Estimates, from a fitted model

For each compound: ML-estimated modulus of compression [GPa]; ML-estimated Debye temperature [K]; ML-estimated shear modulus μ [GPa]
Pt9Rb4O7 | 80 200 32
MoEuO4 | 90 350 41
HfMn3C2 | 180 480 110
F-43m MnAgSb | 54 190 20
ZrRuCr | 180 350 65
CdSbPO | 51 210 21
MgP2O6 | 76 620 52
Hf2Sm2O7 | 180 460 90
CeSi4Ru6 | 200 410 100
LiNb0.4Ta0.6O3 | 130 500 75
InClSeO3 | 29 230 16
AuHg3Cu | 76 130 16
MoZnH2O5 | 45 340 23
Ni2ZnKF7 (#227) | 80 410 37
Pnma GdCo0.85Ni0.15O2.968 | 180 450 80
HoBiV2O8 | 120 350 43
Ca3Ba3KH13 | 32 330 22
Co3MnGe4 | 150 390 73
In2BiAgO5 | 120 300 44
Ho6O49Br8 | 25 220 13
Ce4Ge2WS3O10 | 110 350 46
InTi4N3 | 210 610 110
Ba0.96Mn0.04ZnSbF | 47 220 20
La2Cu4Ni5 | 110 300 42
Co2CeSe4 | 72 270 36
CoAgSi2O6 | 120 490 55
Ba3Na2H14Ga2 | 28 310 19
YbO2 (#225) | 190 400 67
SnTa6S8 | 110 270 55
NbCr2O8Sb | 190 610 110
Mn2SiTe4 | 28 160 16
Sb0.1Sn0.9 | 47 170 17